The numbers that follow are not calculations or measurements: all are machine-learned estimates of what the specified method would give. Some random noise has been added.

Estimated complex binding energy (sum of the two neutral formation energies minus that of the neutral pair) for the P-on-O substitution adjacent to Ca occupying one Si site in Si2N2O (ML-predicted HSE06): 1.9 eV.
With exchange and correlation described by ML-predicted HSE06, the neutral binding energy (referenced to the two isolated neutral defects, positive if pairing is favoured) for monolayer MoTe2 with a single Li adatom sitting right next to the Sn_Te substitutional defect is 1.5 eV.
With the ML-predicted HSE06 functional, the binding energy (energy released when two neutral defects form a neutral pair) for a pair of adjacent defects in monolayer MoSe2 comprising one La atom in place of a host Mo atom and Ta substituting for Mo works out to 0.4 eV.
Our ML-predicted HSE06 estimate of the neutral-pair binding energy (positive when the pair is more stable than its separate neutral parts) for the nearest-neighbour pair of the Co_i defect and the Au_Si substitutional defect in HfSiO4 is 5.88 eV.
Applied to Cl at an interstitial site directly beside one Au atom in an interstitial position in AlN, ML-predicted HSE06 gives the defect binding energy (pair and separate parts all uncharged, positive means bound) as 1.5 eV.
Density functional theory with ML-predicted HSE06 puts the pair stabilization energy (energy saved by combining two neutral defects into a neutral complex) for the Ag_Hf substitutional defect with a vacancy left by a missing O atom as its nearest neighbour in HfZrO4 (Pc) at 6.7 eV.
For the Ti interstitial immediately neighbouring one Ba atom in place of a host Ga atom in wurtzite GaN, the ML-predicted HSE06 neutral complex binding energy is about 3.8 eV.
ML-predicted HSE06 defect-pair binding energy for the Pt_i defect as a nearest neighbour of a vacant O site in Y2O3 (Ia-3) (remark: all defects neutral): about 3.9 eV.
The ML-predicted HSE06 functional places the pair binding strength (energy by which the neutral pair lies below its separate neutral constituents) for the first-neighbour pair formed by interstitial Mn and the Cr_Sn substitutional defect in SnO2 at 3.19 eV.
What does ML-predicted HSE06 give for the pairwise binding energy of Au on the Ca sublattice immediately neighbouring Au at a site normally held by Ca in CaF2 (Fm-3m) (remark: all defects neutral)? 1.13 eV.
For reference, the ML-predicted HSE06 pairwise binding energy for the Zr_i defect trapped at the V_Zn defect in InGaZnO4 (remark: all defects neutral) is about 8.6 eV.
